Estimated by a model fitted to DFT

Compound; Space group; System; Theory; Remark; Result
zinc-blende ZnTe; F-43m, #216; boron–vacancy pair moving on the zinc sublattice, 1- charge state; ML-estimated r2SCAN meta-GGA; -; migration barrier 1.82 eV
In2O3; Ia-3; W migration by the interstitial mechanism, bixbyite, charge +6; ML-predicted HSE06 hybrid DFT; -; migration barrier 1.72 eV
cubic diamond (carbon); -; (Au_C–N_C) defect complex; estimated HSE06 hybrid DFT; shallow levels aren't counted; (2-/1-) charge transition level above the VBM 3.97 eV
magnesium oxide (MgO); -; (S_O–S_O) defect complex; estimated HSE06 hybrid DFT; shallow levels aren't counted; (0/2+) charge transition level above the VBM 1.23 eV
InP; F-43m; vanadium migration by the interstitial mechanism, zinc-blende, charge +2; ML-predicted r2SCAN meta-GGA; -; migration barrier 1.38 eV
2H-tungsten disulfide; -; (V_W–F_i) defect complex; estimated HSE06 hybrid DFT; shallow levels aren't counted; (1-/0) charge transition level above the VBM 0.06 eV
theta-aluminum oxide; C2/m; (B_Al–Nb_Al) defect complex; surrogate HSE06 hybrid DFT; -; E_bind for B_Al× + Nb_Al′ + e⁻ → (B_Al–Nb_Al)′′ (positive means attraction) 0.55 eV
monoclinic HfO2; P21/c; S on O's site next to interstitial K; ML-HSE06 hybrid DFT; shallow levels aren't counted; (1-/0) charge transition level above the VBM 5.37 eV